Estimated by a model fitted to DFT

Calculations on ScNbO4(110) (P2/c) on top of Cs2TeCl6(110) (Fm-3m) with ML-r2SCAN+rVV10 yield an interfacial work of separation of 0.3 J m-2.